The ML-estimated Poisson's ratio σ of C0.94S0.06 [Fm-3m] is close to 0.16.
LiCdI3 (RT): ML-estimated Poisson's ratio = 0.30